Machine-learning estimates, not calculations

surrogate HSE06 hybrid DFT run on wurtzite ZnO (space group P63mc), In on Zn's site next to Ti on Zn's site finished: binding energy (positive if they attract) (between neutral defects) = -0.26 eV
ML-HSE06 hybrid DFT run on rutile SnO2 (space group P42/mnm), C on O's site next to interstitial Be finished: binding energy (positive if they attract) (Fermi level at mid-gap) = -1.09 eV